Predictions of a model fitted to DFT for possibly hypothetical materials (not calculations)

Calculations on monolayer BiOI on In(101) with ML-r2SCAN+rVV10 yield a unrelaxed work of separation of 0.32 J/m².
Calculations on monolayer WSi2N4 on IrO2(110) with ML-r2SCAN+rVV10 yield a unrelaxed work of separation of 0.55 J/m².
With ML-r2SCAN+rVV10, we obtain for monolayer PtS₂/Rh(100) a unrelaxed work of separation of 2.17 J/m².
Calculations on monolayer HfSe₂/Mg(101̄0) with ML-r2SCAN+rVV10 yield a unrelaxed work of separation of 0.64 J/m².